{"formula": "Be2Si2As3P", "sg": "C2", "xc": "ML-r2SCAN", "ε_s": 10.5}
{"formula": "Ba3Ca2TiCr4O19", "sg": "Fmm2", "xc": "ML-r2SCAN", "ε_s": 11.4}
{"formula": "SrPdF6", "sg": "R-3", "xc": "ML-r2SCAN", "ε_s": 5.57}
{"formula": "FeNb2O6 (iron(II) niobate)", "sg": "C2/m", "xc": "ML-r2SCAN+U, with HSE06's ε∞", "ε_s": 20.2}
{"formula": "BiMg2TaO6", "sg": "R3", "xc": "ML-r2SCAN", "ε_s": 27.6}
{"formula": "Sr3LuRhO6", "sg": "R-3c", "xc": "ML-r2SCAN", "ε_s": 13.2}
{"formula": "La2MnVO6", "sg": "P2_1/c", "xc": "ML-r2SCAN+U and HSE06", "ε_s": 34.2}
{"formula": "ordered Cd0.75Zn0.25Se", "sg": "P-43m", "xc": "ML-r2SCAN and r2SCAN+rVV10", "ε_s": 9.9}
{"formula": "YSc3O6", "sg": "Ia-3", "xc": "ML-r2SCANh", "ε_s": 15.9}
{"formula": "Ag16Cd8SnGe8S31", "sg": "P1", "xc": "ML-r2SCAN", "ε_s": 11.4}
{"formula": "BaCd5As4", "sg": "P-3m1", "xc": "ML-r2SCAN", "ε_s": 35.0}
{"formula": "LaPuS3", "sg": "Pnma", "xc": "ML-r2SCANh", "ε_s": 20.8}
{"formula": "TaTh3O8", "sg": "Cm", "xc": "ML-r2SCAN+U and HSE06", "ε_s": 26.6}
{"formula": "Sr2VO2F2", "sg": "I4/mmm", "xc": "ML-PBEsol+U", "ε_s": 12.0}
{"formula": "LaGaMoO6", "sg": "P312", "xc": "ML-r2SCAN", "ε_s": 42.2}
{"formula": "Y2(SO4)3 (yttrium sulfate)", "sg": "R-3c", "xc": "ML-r2SCAN", "ε_s": 5.77}
{"formula": "RbYS2", "sg": "R-3m", "xc": "ML-r2SCAN and r2SCAN+rVV10", "ε_s": 10.7}
{"formula": "SmAl4C3N", "sg": "P2_1/m", "xc": "ML-r2SCAN", "ε_s": 27.2}
{"formula": "C2PN3Cl4", "sg": "Cmcm", "xc": "ML-r2SCAN+rVV10 and HSE06", "ε_s": 3.82}
{"formula": "Sr2OSe", "sg": "P4/nmm", "xc": "ML-r2SCAN and r2SCAN+rVV10", "ε_s": 12.6}
{"formula": "MoO(VO4)", "sg": "Pa-3", "xc": "ML-r2SCAN+U, with HSE06's ε∞", "ε_s": 14.2}
{"formula": "Hg3BrClO2", "sg": "P2_1/c", "xc": "ML-r2SCAN and HSE06", "ε_s": 13.9}
{"formula": "ZrHf2O7", "sg": "P1", "xc": "ML-r2SCAN+U", "ε_s": 16.6}
{"formula": "Rb2SrP2O6", "sg": "C2/m", "xc": "ML-r2SCAN", "ε_s": 7.7}